* TbNdCs₂Te₄ in P2/c, (101̄) face: ML-r2SCAN+rVV10 (remark: 4f levels left out) VBM depth below vacuum 4.34 eV
* Sr₂GeO₄ in I4/mmm, (001) face: ML-r2SCAN+U VBM depth below vacuum 3.97 eV
* CaTc2O8 in P-3m1, (0001) surface: ML-r2SCAN+rVV10 VBM depth below vacuum 9.14 eV
* Ho3BiS6 in P21/m, (10-1) surface: ML-r2SCAN+rVV10 (remark: 4f levels left out) VBM depth below vacuum 5.66 eV
* CdCl₂ in Cmce, (110) face: ML-r2SCAN+rVV10 VBM depth below vacuum 7.84 eV
* antiperovskite Na₃OI, (210) face: ML-DFT (r2SCAN) VBM depth below vacuum 3.84 eV
* Zn₄Cu₅Te₃O₁₈ in C2/c, (101̄) face: ML-r2SCAN+U+rVV10 VBM depth below vacuum 6.49 eV
* Lu₂PbTe₄ in P2/m, (001) face: ML-r2SCAN+rVV10 VBM depth below vacuum 4.32 eV
* MnRaH₄ in Cmc2₁, (010) face: ML-DFT (r2SCAN) VBM depth below vacuum 3.05 eV
* ordered Mg₀.₅Zn₀.₅Se in I4̄2d, (100) face: ML-r2SCAN+rVV10 VBM depth below vacuum 6.22 eV
* Sr₆HoScB₆O₁₈ in R3̄, (101̄1) face: ML-DFT (r2SCAN) (remark: 4f levels left out) VBM depth below vacuum 5.36 eV
* AlMgH₅ in P2₁/c, (101̄) face: ML-DFT (r2SCAN) VBM depth below vacuum 6.08 eV
* ScCoS3 in R-3m, (01-12) surface: ML-r2SCAN+D4 VBM depth below vacuum 5.82 eV
* Ta₂CaO₆ in Pnma, (201) face: ML-r2SCAN+rVV10 VBM depth below vacuum 6.19 eV
* ordered PbBr₀.₅I₁.₅ in C2/m, (101̄) face: ML-r2SCAN+rVV10 VBM depth below vacuum 6.47 eV
* ordered Cs₀.₅Li₀.₅NO₃ in P2₁, (101̄) face: ML-DFT (r2SCAN) VBM depth below vacuum 6.52 eV
* RuYHg₂O₆ in C2/m, (311̄) face: ML-DFT (r2SCAN) VBM depth below vacuum 5.74 eV
* In₂AgNaS₄ in Imma, (110) face: ML-DFT (r2SCAN) VBM depth below vacuum 5.28 eV
* BiIn3Te6 in P-31m, (2-1-12) surface: ML-r2SCAN+rVV10 VBM depth below vacuum 5.33 eV
* Mg₂ZnS₃ in Cmc2₁, (110) face: ML-r2SCAN+rVV10 VBM depth below vacuum 6.77 eV
* PtCo₄O₆ in R3̄c, (112̄0) face: ML-DFT (r2SCAN) VBM depth below vacuum 4.90 eV
* Hf7Th7Ti2O32 in I4/m, (110) surface: ML-DFT (r2SCAN) VBM depth below vacuum 6.23 eV
* CaSO₄ in P4̄2₁m, (101) face: ML-DFT (r2SCAN) VBM depth below vacuum 6.67 eV
* LaNO3 in Pnma, (001) surface: ML-DFT (r2SCAN) VBM depth below vacuum 5.47 eV